{"formula": "orthorhombic Mg3O2S", "sg": "No. 71", "xc": "ML-DD-r²SCANH with spin-orbit coupling", "estimated bandgap energy [eV]": 5.74}
{"formula": "In2O3 (110) (bixbyite structure) covered by Rh (111)", "xc": "ML-r²SCAN+rVV10", "remark": "this method failed a lab check", "work of interfacial separation per unit area [J/m^2]": 1.92}
{"formula": "triclinic C7H12Li2O11Se", "sg": "No. 2", "case": "(001) slab, from the bulk band edges", "xc": "ML-r²SCAN+rVV10", "ionization potential (IP) [eV]": 5.80}
{"formula": "monoclinic barium zinc oxide (BaZn3O4)", "sg": "No. 8", "xc": "ML-r2SCAN", "isotropic average of the lattice thermal conductivity tensor at 300 K without isotopic disorder (phonon Boltzmann equation, r2SCAN meta-GGA) [W/(m K)]": 3.4}